Compound & Method & Remark & Interlayer separation energy [J/m²] \\
\hline
TlSiTe3 (2L) & ML-r²SCAN+rVV10 & this method failed a lab check & 0.307 \\
TaNi2Se3 (2L) & ML-r²SCAN+rVV10 & this method failed a lab check & 0.343 \\
NbCoTe2 (2L) & ML-r²SCAN+rVV10 & this method failed a lab check & 0.372 \\
AgNH3Br (2L) & ML-r²SCAN+rVV10 & this method failed a lab check & 0.325 \\
ZnCl(OH) (2L) & ML-r²SCAN+rVV10 & this method failed a lab check & 0.339 \\
bilayer TeF4 & ML-r²SCAN+rVV10 & this method failed a lab check & 0.396 \\
bilayer LiW2O2Cl6 & ML-r²SCAN+rVV10 & this method failed a lab check & 0.234 \\
In2Se3 (2L) & ML-r²SCAN+rVV10 & this method failed a lab check & 0.297 \\
bilayer AgTeBr & ML-r²SCAN+rVV10 & this method failed a lab check & 0.312 \\
bilayer WAg2O4 & ML-r²SCAN+rVV10 & this method failed a lab check & 0.425 \\
Ta2CSe2 (2L) & ML-r²SCAN+rVV10 & this method failed a lab check & 0.382 \\
MnTeS4 (2L) & ML-r²SCAN+rVV10 & this method failed a lab check & 0.316 \\
CrOCl (2L) & ML-r²SCAN+rVV10 & this method failed a lab check & 0.238 \\
bilayer CrSbS4 & ML-r²SCAN+rVV10 & this method failed a lab check & 0.272 \\
bilayer MnSb2F12 & ML-r²SCAN+rVV10 & this method failed a lab check & 0.279 \\
AlS (2L) & ML-r²SCAN+rVV10 & this method failed a lab check & 0.225 \\
Ti2SeS (2L) & ML-r²SCAN+rVV10 & this method failed a lab check & 0.459 \\
TiZrS4 (2L) & ML-r²SCAN+rVV10 & this method failed a lab check & 0.294 \\
bilayer TaSiTe3 & ML-r²SCAN+rVV10 & this method failed a lab check & 0.321 \\
SrMgP2Se6 (2L) & ML-r²SCAN+rVV10 & this method failed a lab check & 0.235 \\
bilayer NaNiTe5 & ML-r²SCAN+rVV10 & this method failed a lab check & 0.426 \\
MoNBr3 (2L) & ML-r²SCAN+rVV10 & this method failed a lab check & 0.184 \\
Ti2AgS4 (2L) & ML-r²SCAN+rVV10 & this method failed a lab check & 0.389 \\
LuPSe3 (2L) & ML-r²SCAN+rVV10 & this method failed a lab check & 0.256 \\
MnSb2Te4 (2L) & ML-r²SCAN+rVV10 & this method failed a lab check & 0.314 \\
I2PS2 (2L) & ML-r²SCAN+rVV10 & this method failed a lab check & 0.201 \\
GePS3 (2L) & ML-r²SCAN+rVV10 & this method failed a lab check & 0.248 \\
TaPtTe5 (2L) & ML-r²SCAN+rVV10 & this method failed a lab check & 0.348 \\
LuOCl (2L) & ML-r²SCAN+rVV10 & this method failed a lab check & 0.295 \\
ZrTiO4 (2L) & ML-r²SCAN+rVV10 & this method failed a lab check & 0.411 \\
bilayer CoSb2O3I2 & ML-r²SCAN+rVV10 & this method failed a lab check & 0.248 \\